A fitted model's guesses for possibly hypothetical materials

[an ML model of a dielectric-dependent hybrid with spin–orbit coupling] β-Al0.75In0.5Ga0.75O3–β-Al0.75In0.25GaO3 heterointerface on β-Al0.25Ga1.75O3(−201) (remark: this method failed a lab check): ΔE_c (β-Al0.75In0.25GaO3 relative to β-Al0.75In0.5Ga0.75O3) = 0.35 eV
[an ML model of a dielectric-dependent hybrid with spin–orbit coupling] β-In0.5Ga1.5O3–β-Al0.5In0.25Ga1.25O3 heterointerface on β-Al0.5Ga1.5O3(001) (remark: this method failed a lab check): ΔE_c (β-Al0.5In0.25Ga1.25O3 relative to β-In0.5Ga1.5O3) = 0.57 eV
[an ML model of a dielectric-dependent hybrid with spin–orbit coupling] potassium niobate–PbSn0.75Ti0.25O3 heterointerface on SrTiO3(001) (remark: this method failed a lab check): ΔE_c (PbSn0.75Ti0.25O3 relative to KNbO3) = 1.11 eV
[an ML model of a dielectric-dependent hybrid with spin–orbit coupling] lead titanate–lanthanum scandate heterointerface on BaTiO3(001) (remark: this method failed a lab check): ΔE_c (LaScO3 relative to PbTiO3) = 2.76 eV
[an ML model of a dielectric-dependent hybrid with spin–orbit coupling] SrSn0.75Ti0.25O3/CaHf0.25Sn0.75O3 on SrSn0.75Ti0.25O3(001) (remark: this method failed a lab check): ΔE_c (CaHf0.25Sn0.75O3 relative to SrSn0.75Ti0.25O3) = 0.06 eV
[an ML model of a dielectric-dependent hybrid with spin–orbit coupling] β-AlSc0.5Lu0.5O3–β-Al1.25Ga0.75O3 heterointerface on β-AlGaO3(−201) (remark: this method failed a lab check): ΔE_c (β-Al1.25Ga0.75O3 relative to β-AlSc0.5Lu0.5O3) = -0.62 eV
[an ML model of a dielectric-dependent hybrid with spin–orbit coupling] AgTa0.25Nb0.75O3/Ba0.5Ca0.5Sn0.25Ge0.75O3 on PbHfO3(001) (remark: this method failed a lab check): ΔE_c (Ba0.5Ca0.5Sn0.25Ge0.75O3 relative to AgTa0.25Nb0.75O3) = -0.91 eV
[an ML model of a dielectric-dependent hybrid with spin–orbit coupling] SrSnO3/Y0.5Bi0.5Al0.25Sc0.75O3 on Sr0.5Ca0.5HfO3(001) (remark: this method failed a lab check): ΔE_c (Y0.5Bi0.5Al0.25Sc0.75O3 relative to SrSnO3) = 1.36 eV
[an ML model of a dielectric-dependent hybrid with spin–orbit coupling] calcium zirconate–La0.5Y0.5LuO3 heterointerface on SrSn0.25Ti0.75O3(001) (remark: this method failed a lab check): ΔE_c (La0.5Y0.5LuO3 relative to CaZrO3) = 1.35 eV
[an ML model of a dielectric-dependent hybrid with spin–orbit coupling] PbTi0.25Ge0.75O3–yttrium indium oxide heterointerface on SrTiO3(001) (remark: this method failed a lab check): ΔE_c (YInO3 relative to PbTi0.25Ge0.75O3) = 1.52 eV
[an ML model of a dielectric-dependent hybrid with spin–orbit coupling] strontium zirconate–strontium stannate heterointerface on LaIn0.25Y0.75O3(001) (remark: this method failed a lab check): ΔE_c (SrSnO3 relative to SrZrO3) = -2.07 eV
[an ML model of a dielectric-dependent hybrid with spin–orbit coupling] K0.5Na0.5NbO3–barium stannate heterointerface on KNbO3(001) (remark: this method failed a lab check): ΔE_c (BaSnO3 relative to K0.5Na0.5NbO3) = 0.13 eV
[an ML model of a dielectric-dependent hybrid with spin–orbit coupling] KTa0.25Sb0.75O3/K0.5Ag0.5TaO3 on AgSbO3(001) (remark: this method failed a lab check): ΔE_c (K0.5Ag0.5TaO3 relative to KTa0.25Sb0.75O3) = 0.76 eV
[an ML model of a dielectric-dependent hybrid with spin–orbit coupling] NaTaO3/BiGaO3 on NaSbO3(001) (remark: this method failed a lab check): ΔE_c (BiGaO3 relative to NaTaO3) = 0.12 eV
[an ML model of a dielectric-dependent hybrid with spin–orbit coupling] β-In0.25Ga1.75O3–β-In0.5Ga1.5O3 heterointerface on β-Ga2O3(001) (remark: this method failed a lab check): ΔE_c (β-In0.5Ga1.5O3 relative to β-In0.25Ga1.75O3) = -0.18 eV
[an ML model of a dielectric-dependent hybrid with spin–orbit coupling] KNbO3/La0.5Y0.5ScO3 on LaAl0.75Ga0.25O3(001) (remark: this method failed a lab check): ΔE_c (La0.5Y0.5ScO3 relative to KNbO3) = 3.49 eV
[an ML model of a dielectric-dependent hybrid with spin–orbit coupling] SrZr0.75Sn0.25O3/PbSnO3 on Ca0.5Pb0.5Zr0.5Hf0.5O3(001) (remark: this method failed a lab check): ΔE_c (PbSnO3 relative to SrZr0.75Sn0.25O3) = -2.19 eV
[an ML model of a dielectric-dependent hybrid with spin–orbit coupling] LaScO3/La0.5Bi0.5Al0.25Sc0.75O3 on KTaO3(001) (remark: this method failed a lab check): ΔE_c (La0.5Bi0.5Al0.25Sc0.75O3 relative to LaScO3) = -1.58 eV
[an ML model of a dielectric-dependent hybrid with spin–orbit coupling] barium titanate–La0.5Bi0.5Al0.25Sc0.75O3 heterointerface on AgSbO3(001) (remark: this method failed a lab check): ΔE_c (La0.5Bi0.5Al0.25Sc0.75O3 relative to BaTiO3) = 1.24 eV
[an ML model of a dielectric-dependent hybrid with spin–orbit coupling] potassium tantalate–silver tantalate heterointerface on AgNbO3(001) (remark: this method failed a lab check): ΔE_c (AgTaO3 relative to KTaO3) = 0.21 eV
[an ML model of a dielectric-dependent hybrid with spin–orbit coupling] β-AlGaO3–β-In0.25Ga1.75O3 heterointerface on β-Al1.25In0.25Ga0.5O3(010) (remark: this method failed a lab check): ΔE_c (β-In0.25Ga1.75O3 relative to β-AlGaO3) = -1.39 eV
[an ML model of a dielectric-dependent hybrid with spin–orbit coupling] Sr0.5Pb0.5TiO3–Ba0.5Sr0.5HfO3 heterointerface on PbSnO3(001) (remark: this method failed a lab check): ΔE_c (Ba0.5Sr0.5HfO3 relative to Sr0.5Pb0.5TiO3) = 2.07 eV
[an ML model of a dielectric-dependent hybrid with spin–orbit coupling] LaSc0.75Y0.25O3/BiInO3 on BiScO3(001) (remark: this method failed a lab check): ΔE_c (BiInO3 relative to LaSc0.75Y0.25O3) = -2.04 eV
[an ML model of a dielectric-dependent hybrid with spin–orbit coupling] La0.5Bi0.5Al0.75Sc0.25O3–lead metastannate heterointerface on LaAl0.5Ga0.5O3(001) (remark: this method failed a lab check): ΔE_c (PbSnO3 relative to La0.5Bi0.5Al0.75Sc0.25O3) = -0.66 eV